Q: What does ML-r²SCAN+U give for monoclinic Cr$_2$MnTi$_2$Lu$_4$O$_{14}$ in #15 (for T = 300 K)?
A: The lattice thermal conductivity κ$_l$ in the absence of isotopic disorder is 5.3 W/(m K).

Q: What does ML-DFT-r2SCAN give for monoclinic Ce$_2$Te$_4$O$_{11}$ in #15?
A: The hole effective mass is 48 m_e.

Task: estimate the ML-r²SCAN+rVV10 result for trigonal CrAlPtSe$_4$ in #156.
Answer: predicted band gap 0.00 eV

Q: What does ML-r²SCAN+rVV10 give for Li$_2$ZrF$_6$(10-10)/trigonal SiO$_2$(10-10) (remark: this method failed a lab check)?
A: The ideal work of separation is 1.78 J m-2.

Task: estimate the ML-DFT-r2SCAN result for trigonal Ta$_3$InN$_6$ in #162.
Answer: bulk modulus K 184 GPa

Q: What does ML-r²SCAN+rVV10 give for Ba2ZnCu in R3m?
A: The plasma energy ħω_p is 3.07 eV.

Q: What does ML-DFT-r2SCAN give for Pt8Ga2As in P4/mmm?
A: The predicted band gap is 0.00 eV.

Task: estimate the ML-DFT-r2SCAN result for an isolated Cu solute atom in cubic arsenic in #229.
Answer: enthalpy of solution from the pure element 0.03 eV

Task: estimate the ML-r²SCAN+rVV10 result for melt-quenched amorphous 60Al$_2$O$_3$–20.8ZrO$_2$–14.4BaO–4.8SiO$_2$ (mol%) (remark: a learned potential made the glass).
Answer: tensile modulus 123 GPa

Task: estimate the ML-HSE06 with spin-orbit coupling where it matters, averaged at 300 K, over all directions result for orthorhombic Zn$_4$As$_2$Se in #63 (carriers: holes).
Answer: average hole effective mass (HSE06) 0.312 m_e

Task: estimate the ML-r²SCAN+rVV10 result for TiSe$_2$(0001)/MgGeO$_3$(11-1) (remark: this method failed a lab check).
Answer: ideal work of separation 0.31 J m-2

Q: What does ML-DFT-r2SCAN give for a pair of Ti_Nb and Nb_Ti antisite defects in monoclinic Nb$_8$Ti in #12 (charge: 0)?
A: The total energy change on exchanging the positions of two nearby atoms is -0.22 eV.

Q: What does ML-DFT-r2SCAN give for a (111)-oriented surface of cubic Zn$_3$Mn in #221?
A: The surface formation energy is 1.10 J m-2.

Q: What does ML-r²SCAN+U+rVV10 give for a (010)-oriented surface of orthorhombic PbLi$_2$GeO$_4$ in #31?
A: The valence band maximum below the vacuum level is 6.01 eV.

Task: estimate the ML-DFT-r2SCAN result for Zr6CuAu in Pm-3.
Answer: predicted band gap 0.00 eV

Task: estimate the ML-r²SCAN and r²SCAN+rVV10 result for monoclinic Sr$_4$Te$_3$S in #13.
Answer: static relative permittivity 11.0

Q: What does ML-DFT-r2SCAN give for monoclinic Rh$_3$LiO$_6$ in #8?
A: The electron-phonon resistivity at 300 K is 93 uOhm cm.

Q: What does ML-DFT-r2SCAN give for Tc3Pt on amorphous Al2O3 (remark: a learned potential made the glass; this method failed a lab check)?
A: The metal gate effective work function is 4.53 eV.

Task: estimate the ML-DFT-r2SCAN result for Co2ZrSn in Fm-3m.
Answer: bulk modulus K 161 GPa

Task: estimate the ML-DFT-r2SCAN result for tetragonal Au$_6$Pt$_3$NiCuCr in #123.
Answer: bulk modulus K 180 GPa

Q: What does ML-DFT-r2SCAN give for a (100)-oriented surface of orthorhombic Cr$_3$Sc$_4$Ca$_3$BO$_9$ in #43?
A: The surface formation energy is 1.13 J m-2.

Task: estimate the ML-r²SCAN on a learned potential's paths result for Ni vacancy hopping in rhombohedral CuNi$_8$Y$_3$ in #166 (path: the easiest).
Answer: migration barrier E$_m$ 1.14 eV

Task: estimate the ML model of a learned potential result for amorphous Sc58Si29Y13 oxynitride with 21% N.
Answer: ρ$_{mass}$ 3.76 g/cm³

Q: What does ML-r²SCAN, without spin-orbit coupling, over all directions give for Al2Ge2O7 in P21/c?
A: The electron effective mass m* is 0.41 m_e.

Q: What does ML-r²SCAN+rVV10 give for melt-quenched amorphous Ge$_4$Te$_{65}$Se$_{31}$ (remark: a learned potential made the glass)?
A: The mass density ρ$_m$ is 5.32 g/cm³.

Task: estimate the ML-DFT-r2SCAN result for a (30-1)-oriented surface of monoclinic Y$_2$Ca$_3$SiO$_4$ in #12.
Answer: valence band maximum below the vacuum level 2.46 eV

Task: estimate the ML-DFT-r2SCAN result for amorphous Al62Ti36Y2 oxide (remark: a learned potential made the glass).
Answer: dielectric constant κ (static) 14.8

Q: What does ML-DFT-r2SCAN give for FeSi11As5P in C2/m?
A: The ε$_∞$ is 14.2.

Q: What does ML-r²SCANh give for orthorhombic Zr$_2$CdMnP$_4$ in #44?
A: The ΔE$_f$ is -0.92 eV atom⁻¹.

Task: estimate the ML-r²SCAN+rVV10 result for the TiN(001)–scheelite-type BaWO$_4$(001) interface (remark: this method failed a lab check).
Answer: ideal work of separation 0.73 J m-2

Q: What does ML-DFT-r2SCAN give for trigonal IrLaCaO$_6$ in #163?
A: The predicted band gap is 0.00 eV.

Task: estimate the ML-r²SCAN+rVV10 result for melt-quenched amorphous S$_{40}$Te$_{60}$ (remark: a learned potential made the glass).
Answer: formation energy 0.14 eV atom⁻¹